ML-r2SCAN meta-GGA gives tetragonal LaPd2P2 (space group P4/nmm, No. 129) an elastic tensor component C66 of 40.3 GPa. ML-r2SCAN meta-GGA gives tetragonal SrAu2InAl (space group P4/nmm, No. 129) a DOS at the Fermi level of 0.443 per eV per atom. ML-r2SCAN+rVV10 predicts that monoclinic Y2SiS5 (space group P2_1/c, No. 14) has a me*[001] of 1.26 m_e. ML-r2SCAN meta-GGA gives orthorhombic LiLaTe2 (space group Fmm2, No. 42) a strongest IR peak position of 166 cm-1. ML-r2SCAN meta-GGA gives Ta9In29IrN39 (space group P4mm) a R (below Eg) of 0.246. ML-r2SCAN meta-GGA gives cubic Cu3Ru (space group Fm-3m, No. 225) an elastic tensor component C11 of 216 GPa. ML-r2SCAN meta-GGA gives rhombohedral La2MgPtO6 (space group R-3, No. 148) an average phonon frequency ⟨ω⟩ of 325 cm-1. ML-r2SCAN meta-GGA gives cubic Fe3Co (space group Fm-3m, No. 225) a vibrational Helmholtz free energy at 600 K of -93 meV per atom. ML-r2SCAN meta-GGA predicts that orthorhombic Al3BiO6 (space group Cmc2_1, No. 36) has an integrated intensity of the strongest infrared absorption band of 1103 km/mol. ML-r2SCAN meta-GGA predicts that triclinic ordered Si0.4Ge0.6C2O4 (space group P1, No. 1) has a valence-band density-of-states effective mass of 8.0 m_e. ML-r2SCAN+U shifted to the HSE06 gap gives monoclinic Ga2VO4 (space group C2/m, No. 12) an ideal PCE at 0.5 μm absorber thickness (direct transitions only) of 14.5 %. ML-r2SCAN meta-GGA gives orthorhombic Nb12Ir3Si (space group Pmmm, No. 47) a lowest free-carrier plasma energy of 2.53 eV. ML-r2SCAN+U+rVV10 shifted to the HSE06 gap predicts that PH4V3O7 (space group P-1) has an ideal PCE at 0.5 μm absorber thickness (direct transitions only) of 7.2 %. ML-r2SCAN meta-GGA predicts that Ca3Pt7Ag2 (space group R3) has a ρ·λ of 18.9 ×10⁻¹⁶ Ω m². ML-r2SCAN meta-GGA gives Sc4Ir5Al (space group P4/mmm) an energy by which FM order is favored over the best competing order of -2 meV per magnetic atom. ML-r2SCAN meta-GGA predicts that rhombohedral LaHf3Mg46Cu4Sn2 (space group R-3m, No. 166) has a Q_LSP (−ε′/ε″) at 633 nm of 0.87.